# Learned estimates of DFT results for possibly hypothetical materials (not first-principles results)

Crystal, Space group, Theory, Imaginary part of the dielectric constant at a wavelength of 633 nm
Ti3ZrIr2, "Cmmm, No. 65", ML-r²SCAN, 34.5
CoFeSe3, "P2_1/m, No. 11", ML-r2SCAN+rVV10, 18.7
LaZr5, "P-6m2, No. 187", ML-r²SCAN, 28.8
Ti2Nb3V12Rh5W8, C2/m, ML-r²SCAN, 31.7